These calculated values have been blurred a little, so none is exact

Compound; Symmetry; System; Method; Binding energy (positive if they attract) (Fermi level at the host's own trapped hole's level) [eV]
monoclinic HfO2; P21/c; F on O's site next to Si on Hf's site; approximate HSE06; -0.04